{"compound": "cubic Cu6TiGeSe8", "space_group": "F-43m, No. 216", "method": "ML-HSE", "predicted band-gap energy [eV]": 0.0}
{"compound": "Lu5GaS9", "space_group": "P-1", "system": "N on S's site, in the growth that favours it most", "method": "ML-r2SCAN with HSE06 band edges", "remark": "further charges may be stable", "formation energy with the Fermi level at midgap [eV]": 2.0}
{"compound": "rhombohedral Cs2Sr2Au3Bi", "space_group": "R-3m, No. 166", "method": "ML-r2SCAN+rVV10", "predicted band-gap energy [eV]": 0.5}
{"compound": "xenon difluoride (101) (I4/mmm)/Te3SeO8(001) (P-1) interface", "method": "ML-r2SCAN+rVV10", "remark": "this method failed a lab check", "ideal work of separation (W_sep) [J/m2]": 0.2}